# ML estimates for real and hypothetical materials (not calculations)

Si(111) covered by PtTe
functional: ML-r2SCAN with HSE06 band edges
remark: this method failed a lab check
electron barrier: 0.67 eV